# Output of a DFT surrogate for possibly hypothetical materials (not simulated directly)

[ML-r2SCAN+U] Mn2HfSnO6 in R3: me* (∥ ab) = 0.4 mₑ
[ML-r2SCAN meta-GGA] cadmium metasilicate in No. 167: me* (∥ ab) = 0.4 mₑ
[ML-r2SCAN meta-GGA] Na4Tl3GaO8 in No. 166: me* (∥ ab) = 0.26 mₑ
[ML-r2SCAN+rVV10] RbAtF4 in I4/mcm: me* (∥ ab) = 1.2 mₑ